Machine-learning estimates, not calculations

[ML-estimated r2SCAN+rVV10] cubic lanthanum aluminate (110) with a titanium aluminide (110) overlayer (remark: this method failed a lab check: work of separation): work of separation = 1.56 J m⁻²
[ML-estimated r2SCAN+rVV10] Fd-3m ScNi2(100) on P4/mbm Nb3B2(110): work of separation = 4.32 J m⁻²
[ML-estimated r2SCAN+rVV10] Ru7B3(11-20) with a niobium disilicide (10-10) overlayer: work of separation = 4.9 J m⁻²
[ML-estimated r2SCAN+rVV10] Rh(111) on Hf-ended SrHfO3(010) (orthorhombic perovskite structure) (remark: this method failed a lab check: a work of adhesion's change between two substrates): work of separation = 1.67 J m⁻²